Learned estimates of DFT results for materials that may not exist (not calculations)

## tetragonal LaOF (100)/cubic TiPtGe (110) junction
ML-r²SCAN+rVV10 with HSE06 band edges results
valence band offset (LaOF relative to TiPtGe): -3.68 eV

## rhombohedral LiCoO2 (10-14)/tetragonal HfO2 (001) junction
ML-r²SCAN+rVV10 with HSE06 band edges results
valence band offset (LiCoO2 relative to HfO2): 1.70 eV

## monoclinic La2Si2O7 (011)/cubic BP (110) junction
ML-r²SCAN+rVV10 with HSE06 band edges results
valence band offset (La2Si2O7 relative to BP): -0.63 eV

## cubic Cs2TeBr6 (100)/rhombohedral In6WO12 (11-20) junction
ML-r²SCAN+rVV10 with HSE06 band edges results
valence band offset (Cs2TeBr6 relative to In6WO12): 0.59 eV

## rock-salt LiI (100)/palmierite-type Ba3V2O8 (01-12) junction
ML-r²SCAN+rVV10 with HSE06 band edges results
valence band offset (LiI relative to Ba3V2O8): 1.97 eV

## P-4m2 InGaAs2(001) [zincblende (100)] on I4/mmm PbF4(001)
ML-r²SCAN+rVV10 with HSE06 band edges results
valence band offset (InGaAs2 relative to PbF4): 3.66 eV

## tetragonal BaS3 (100)/α-Mg3Sb2 (0001) junction
ML-r²SCAN+rVV10 with HSE06 band edges results
valence band offset (BaS3 relative to Mg3Sb2): -1.76 eV

## orthorhombic ZnGeN2 (010)/rhombohedral LaAlO3 (01-12) junction
ML-r²SCAN+rVV10 with HSE06 band edges results
valence band offset (ZnGeN2 relative to LaAlO3): 0.77 eV

## tetragonal AlInP2 (100) [zincblende (110)]/tetragonal InPS4 (100) junction
ML-r²SCAN+rVV10 with HSE06 band edges results
valence band offset (AlInP2 relative to InPS4): 1.08 eV

## cubic BaSe (100)/tetragonal AlGaAs2 (100) [zincblende (110)] junction, fit 4
ML-r²SCAN+rVV10 with HSE06 band edges results
valence band offset (BaSe relative to AlGaAs2): -0.92 eV

## Fm-3m Mg2Ge(111) on Fd-3m Ge(100)
ML-r²SCAN+rVV10 with HSE06 band edges results
valence band offset (Mg2Ge relative to Ge): -0.37 eV

## β-NaN3 (01-12)/orthorhombic SrH2 (100) junction
ML-r²SCAN+rVV10 with HSE06 band edges results
valence band offset (NaN3 relative to SrH2): -1.07 eV

## cubic RbHgF3 (100)/cubic GaAs (100) junction
ML-r²SCAN+rVV10 with HSE06 band edges results
valence band offset (RbHgF3 relative to GaAs): -1.79 eV

## Pbcn AlTaO4(010) on P-1 Nb2Se9(001)
ML-r²SCAN+rVV10 with HSE06 band edges results
valence band offset (AlTaO4 relative to Nb2Se9): -1.81 eV

## rhombohedral Sr2NI (10-14)/cubic Si (110) junction, fit 2
ML-r²SCAN+rVV10 with HSE06 band edges results
valence band offset (Sr2NI relative to Si): -0.56 eV

## cubic RbF (100)/cubic C (100) junction
ML-r²SCAN+rVV10 with HSE06 band edges results
valence band offset (RbF relative to C): -1.03 eV